ZnNbO3F [P-1] / ML-r2SCAN+U / electron band mass 3 m_0
SiGe3 with a Se0.3Hf0.7O2 overlayer / ML-r2SCAN with hybrid band edges (remark: a learned potential made the glass; this method failed a lab check) / conduction band lineup (Hf0.7Se0.3O2 measured from SiGe3) 2.0 eV